These notes report only estimates from a machine-learned model of what the named methods would give, not calculations or measurements. Some random noise has been added.

What does ML-predicted r2SCAN give for the segregation energy per atom (most stable interface position minus a position inside the semiconductor) of Na at an interstitial site at the interface between amorphous Lu0.8Ti0.2O1.6 and Si(001) (remark: an idealized interface; a learned potential made the glass)? about -3.0 eV.
In this work, the bulk-to-interface segregation energy for Bi on a host lattice site sitting between the HfC (rock salt) film and the Ge(111) surface (remark: an idealized interface) at the ML-predicted r2SCAN level is -1.56 eV.
If you need the segregation energy per atom (most stable interface position minus a position inside the semiconductor) for the Nb6C5 (relaxed from COD 1536531)/Si(111) interface with N on the Si sublattice (remark: an idealized interface), ML-predicted r2SCAN gives -4.2 eV.
For substitutional Al on the Si site at the interface that Si(110) forms with Au2Ga (remark: an idealized interface), we find the ML-predicted r2SCAN solute segregation energy (energy with the dopant at its preferred interface site less that with it in the semiconductor) to be about -1.0 eV.
The ML-predicted r2SCAN functional places the dopant segregation energy (best interface site relative to the semiconductor interior, negative if the interface is preferred) for an interstitial Ta atom placed at the Er3Si5-on-Si(110) interface (remark: an idealized interface) at about -2.60 eV.
